Ni4GaAl3 (P4/mmm, No. 123) was studied in ML-r2SCAN meta-GGA, where its rigidity modulus equals 77 GPa.
Within ML-r2SCAN+rVV10, a (110) slab of Cd14SnTe16 (I-42m, No. 121) is found to have a γ_surf of 0.39 J/m^2.
Within ML-r2SCAN+rVV10, orthorhombic Co2Si (101) on rock-salt LiI (100) (remark: this method failed a lab check) is found to have a work per unit area to separate the interface into two free surfaces of 0.77 J/m^2.
the SrO bilayer was studied in ML-r2SCAN+rVV10 (remark: this method failed a lab check), where its energy per unit area required to separate the layers equals 0.398 J/m^2.
A (201) slab of Ti2MoGe6 (C222, No. 21) was studied in ML-r2SCAN meta-GGA, where its γ_surf equals 1.39 J/m^2.
Interstitial Ag in KAgS (Pnma) was studied in ML-r2SCAN+rVV10 with HSE06 band edges (remark: further charges may be stable), where its charge-state transition level (0/-1) referenced to the VBM equals 2.41 eV.
BaNb2O6 (P4mm) was studied in ML-r2SCAN meta-GGA (remark: without LO-TO splitting), where its highest phonon wavenumber at q = 0 (without LO–TO splitting) equals 876 cm^-1.
Within ML-r2SCAN+rVV10 with HSE06 band edges, monolayer HfSe2 on a NbS2 electrode (remark: this method failed a lab check) is found to have an electron Schottky barrier of 1.19 eV.